Crystal  Functional  Remark  Schottky barrier to the conduction band [eV]
La₃Se₄/3C-SiC(110) contact  ML-r2SCAN with HSE06 band edges  this method failed a lab check  0.41